Machine-learning estimates, not calculations

ML-HSE06 hybrid DFT run on HfO2 [Pca21], N on O's site next to a vacancy of O finished: binding energy (positive if they attract) (N_O(+3) + v_O(+2) → N_O–v_O(+5)) = -0.38 eV